Machine-learning estimates for known or invented materials (not simulated directly).

When Ga$_2$NiHf$_6$ in P$\bar{6}$2m is calculated with ML-r2SCAN meta-GGA, the K$_0$ is 129 GPa.

We ran ML-r2SCAN meta-GGA on SrPdPtGa2 in P4/nmm and found that its K$_0$ is 97 GPa.

We ran ML-DFT (PBEsol) on Ti$_5$Pt$_2$N$_4$ in P$\bar{3}$m1 and found that its K$_0$ is 256 GPa.

We ran ML-r2SCAN meta-GGA on Fe₃ErB₂ in P6/mmm and found that its K$_0$ is 170 GPa.

We ran ML-r2SCAN meta-GGA on TaSb in C2/c and found that its K$_0$ is 130 GPa.

When TaInSi$_3$Ni$_6$Pt$_3$ in P4/mmm is calculated with ML-r2SCAN meta-GGA, the K$_0$ is 217 GPa.

We ran ML-r2SCAN meta-GGA on Rh6NiIn2 in P-62m and found that its K$_0$ is 199 GPa.

We ran ML-r2SCAN+rVV10 on Au$_4$NiS$_3$ in C2 and found that its K$_0$ is 54 GPa.

We ran ML-r2SCAN meta-GGA on Cu$_2$La$_4$SiGeN$_2$ in P2$_1$/m and found that its K$_0$ is 84 GPa.

When CuAl$_3$Sr$_3$Ba$_9$ in Cmcm is calculated with ML-r2SCAN+rVV10, the K$_0$ is 13.5 GPa.

When Mn$_3$V$_2$Si in Cmmm is calculated with ML-r2SCAN meta-GGA, the K$_0$ is 108 GPa.

We ran ML-r2SCAN meta-GGA on TiHf$_2$O$_2$ in Cmmm and found that its K$_0$ is 193 GPa.